At the ML-r²SCAN with HSE06 band edges level, Mg5Ga2 on Si(110) (remark: this method failed a lab check) shows an n-type barrier height of 0.52 eV.

According to ML-r²SCAN+rVV10 with HSE06 band edges, a Bi(01-12) contact to single-layer GaSe (remark: this method failed a lab check) has an n-type barrier height of 0.80 eV.

According to ML-DFT (r2SCAN), Sr2CaSb6 (space group P6/mmm, #191) has an estimated bandgap energy of 0.00 eV.

At the ML-DFT (r2SCAN) level, Sc3Ta3Ga6Ru (space group Pm-3m, #221) shows a ΔHf of -0.40 eV per atom.

At the ML-DFT (r2SCAN) level, ScPtZn2 (space group F-43m, #216) shows a shear modulus μ of 29.6 GPa.

According to ML-r²SCAN+rVV10 with HSE06 band edges, NdTe(100) on Mg3P2O8(011) (remark: this method failed a lab check; 4f levels left out) has an n-type barrier height of 1.42 eV.

At the ML-r²SCAN+rVV10 level, HfSi(210)/AgScO2(0001) (remark: this method failed a lab check) shows a work of separation per unit area of 1.93 J/m².

At the ML-r²SCAN with HSE06 band edges level, RhO2 deposited on Si(111), with Sc segregated at the interface (remark: this method failed a lab check) shows an n-type barrier height of 0.50 eV.

At the ML-DFT (r2SCAN) level, amorphous Ta2O5-doped TeO2 (14.3 mol% Ta2O5) (remark: a learned potential made the glass) shows a static dielectric constant of 23.4.

According to ML-DFT (r2SCAN), Sr4TiGe3Bi8O25 (space group Cc, #9) has an optical dielectric constant calculated with r2SCAN of 4.64.

According to ML-hybrid DFT (HSE06), Ge4H4IBr3 (space group Cmcm, #63) has an estimated bandgap energy of 2.23 eV.

According to ML-DFT (r2SCAN), ZnSe2 (space group Pnnm, #58) has a hole effective mass mp* of 0.44 m_0.